S2PdZn (P21/m); ML-DFT (r2SCAN); transverse speed of sound: 2.01 km/s
Ga6Pd6Mg (P6/mmm); ML-DFT (r2SCAN); transverse speed of sound: 2.27 km/s
BiIr3Pd3Pt2 (Pmm2); ML-DFT (r2SCAN); transverse speed of sound: 1.87 km/s
Fe2LiSe3 (P21/m); ML-DFT (r2SCAN); transverse speed of sound: 1.61 km/s
BiTi4As2Te (P2/m); ML-r2SCAN+rVV10; transverse speed of sound: 2.77 km/s
Be5ZnSc6 (Cmmm); ML-DFT (r2SCAN); transverse speed of sound: 4.37 km/s
RhCoLaSi2 (I-4m2); ML-DFT (r2SCAN); transverse speed of sound: 3.30 km/s
SnAg5Hf (P4/mmm); ML-DFT (r2SCAN); transverse speed of sound: 1.70 km/s
InCu6Ca12 (Im-3); ML-DFT (r2SCAN); transverse speed of sound: 2.21 km/s
Mg2YRh3 (P-3m1); ML-DFT (r2SCAN); transverse speed of sound: 2.70 km/s
IrCuNiTa (Pmmm); ML-DFT (r2SCAN); transverse speed of sound: 2.52 km/s
Pd3Mo3Ni3Cu2Hf7 (Pmm2); ML-DFT (r2SCAN); transverse speed of sound: 2.37 km/s